Values estimated by a neural network for possibly hypothetical materials.

When the (301) surface of Nd8PtSc7O24 (I-4) is calculated with ML-r²SCAN, the surface formation energy is 1.4 J m-2.